Estimated by a model fitted to DFT

{"compound": "SiC", "space_group": "F-43m", "system": "interstitially diffusing Mo in the +2 charge state, 3C", "method": "ML-predicted HSE06", "migration energy [eV]": 2.62}
{"compound": "θ-Al2O3", "system": "Ta atom at an interstitial site [+2]", "method": "estimated r2SCAN", "hopping barrier for long-range diffusion [eV]": 1.54}
{"compound": "BAs", "space_group": "F4̄3m, no. 216", "system": "vanadium diffusing interstitially, zinc-blende, q=+1", "method": "ML-predicted DFT-r2SCAN", "migration barrier [eV]": 2.27}
{"compound": "HfO2", "space_group": "Pca21", "system": "interstitial N diffusion, polar orthorhombic, charge -3", "method": "surrogate r2SCAN", "diffusion barrier [eV]": 1.29}
{"compound": "Si3N4", "space_group": "P63/m", "system": "interstitial Mn atom in the +3 charge state, β-phase", "method": "ML-predicted r2SCAN", "migration barrier [eV]": 0.3}
{"compound": "zinc-blende GaAs", "system": "C substituting As and migrating via a As vacancy carrying total charge -1", "method": "surrogate r2SCAN", "migration energy [eV]": 2.29}
{"compound": "SrTiO3", "system": "I_int, q = +1, tetragonal", "method": "ML-predicted r2SCAN", "energy barrier for diffusion (excluding formation) [eV]": 1.31}
{"compound": "bixbyite In2O3", "system": "As_O with a neighbouring V_O [-1]", "method": "ML-predicted r2SCAN", "migration enthalpy [eV]": 2.81}
{"compound": "Cu2O", "space_group": "Pn-3m", "system": "boron migration by the interstitial mechanism, cuprite, charge +1", "method": "surrogate r2SCAN", "migration barrier [eV]": 0.98}
{"compound": "SiGe", "system": "Ru(i) carrying total charge +1, ordered zinc-blende", "method": "surrogate HSE06", "migration barrier [eV]": 0.94}
{"compound": "GaP", "system": "W on interstitial sites, q = +2, zinc-blende", "method": "ML-r2SCAN", "migration barrier [eV]": 1.37}
{"compound": "SiO2", "space_group": "P3221", "system": "As_O–V_O complex with charge -1, α-quartz", "method": "surrogate HSE06", "migration enthalpy [eV]": 4.83}
{"compound": "TiO2", "space_group": "I41/amd", "system": "Cr interstitial with charge +6, anatase", "method": "ML-HSE06", "migration enthalpy [eV]": 1.96}
{"compound": "ZnTe", "system": "S_Te-V_Te pair with charge +2, zinc-blende", "method": "ML-predicted r2SCAN", "migration barrier [eV]": 1.41}
{"compound": "CaF2", "space_group": "Fm-3m", "system": "Au(i) in the +3 charge state, fluorite-type", "method": "ML-estimated HSE06", "diffusion barrier [eV]": 2.35}
{"compound": "HfSiO4", "system": "Lu_int, q = +1, zircon-type", "method": "ML-r2SCAN", "migration energy [eV]": 0.42}